Estimated by a model fitted to DFT

When NbIr(100)/YOF(0001) is calculated with ML-predicted r²SCAN+rVV10 (remark: this method failed a lab check: work of separation), the work of separation per unit area is 0.86 J/m2.
We ran ML-predicted r²SCAN+rVV10 on Y$_{2}$C(0001)/NbRh$_{3}$(110) and found that its work of separation per unit area is 3.67 J/m2.